Estimates, from a fitted model

For each compound: ML-estimated bulk modulus [GPa]; ML-estimated Young's modulus E [gigapascals]; ML-estimated enthalpy of formation from the elements [eV/atom]; ML-estimated volume per atom V₀ [Å³]
HAu is 59 45.8 0.23 11.8
NbCu2 is 170 202 -0.03 13.7
LiYb2BeN3 is 120 176 -1.33 11.6
CuSiSe2 is 60 65 -0.42 22
BaFe2As1.45P0.55 is 72 112 -0.70 19.7
Be4Ge2H2O9 is 78 149 -2.35 9.4
SmLiAl2 is 60 97 -0.39 20
EuTeO4 is 110 128 -2.29 13.6
Zn0.93Fe0.07Se is 63 71 -0.82 23
KClO is 16 19.1 -1.22 23
HN3 (I4/mcm) is 10 16.0 0.42 10.9
Ag0.8722Au0.0178B2 is 160 204 0.09 10.2
AgGe2P3 is 80 99 -0.06 20
CrCu4Pd2 is 150 148 -0.09 13.2
YSBr is 25 39.5 -2.33 29
In2Sn2O7 is 200 225 -1.91 12.0